# Values estimated by a neural network for possibly hypothetical materials (not simulated directly)

(4 0 -1)-oriented monoclinic SnInBr4 surface (C2/m, no. 12) by ML-r2SCAN+D4 => surface energy γ 0.1 J m⁻²
(1 0 0)-oriented monoclinic Au6Ru3Ga7Zn10Sr3 surface (Cm, no. 8) by ML-DFT (r2SCAN) => surface energy γ 0.9 J m⁻²
(0 1 0)-oriented orthorhombic CuCo2La4 surface (Cmcm, no. 63) by ML-DFT (r2SCAN) => surface energy γ 0.6 J m⁻²
(1 2 0)-oriented orthorhombic Be2SiS2F4 surface (Ibam, no. 72) by ML-DFT (r2SCAN) => surface energy γ 0.3 J m⁻²
(01-12)-oriented rhombohedral Bi4Sn6OTe surface (R-3m, no. 166) by ML-DFT (r2SCAN) => surface energy γ 0.3 J m⁻²
(1 0 0)-oriented orthorhombic Al2AgTlSe4 surface (Ima2, no. 46) by ML-DFT (r2SCAN) => surface energy γ 0.3 J m⁻²
(1 1 3)-oriented orthorhombic NiCo10GaV8Al8 surface (Amm2, no. 38) by ML-DFT (r2SCAN) => surface energy γ 2.4 J m⁻²
(1 1 1)-oriented cubic GaInMgCa surface (F-43m, no. 216) by ML-DFT (r2SCAN) => surface energy γ 0.6 J m⁻²
(0 0 1)-oriented monoclinic AgGe2Cl5 surface (C2/m, no. 12) by ML-r2SCAN+rVV10 => surface energy γ 0.2 J m⁻²
(0 0 1)-oriented monoclinic La3ONTe2 surface (C2/m, no. 12) by ML-DFT (r2SCAN) => surface energy γ 0.4 J m⁻²
Rh2SnBi (P-6m2), (0001) surface by ML-DFT-PBEsol => surface energy γ 1.4 J m⁻²
(0 1 0)-oriented monoclinic GaAgSSe surface (Cc, no. 9) by ML-r2SCAN+rVV10 => surface energy γ 0.5 J m⁻²
(1 0 5)-oriented tetragonal ordered Hg0.25Cd0.25Zn0.5S surface (I-42m, no. 121) by ML-r2SCAN+D4 => surface energy γ 0.5 J m⁻²
(0001)-oriented hexagonal InAgSc surface (P63/mmc, no. 194) by ML-DFT (r2SCAN) => surface energy γ 1.1 J m⁻²
(0 1 0)-oriented orthorhombic ThGaSb surface (Cmcm, no. 63) by ML-r2SCAN+rVV10 => surface energy γ 0.9 J m⁻²
(3 3 1)-oriented cubic IrNi2 surface (Fm-3m, no. 225) by ML-DFT (r2SCAN) => surface energy γ 2.4 J m⁻²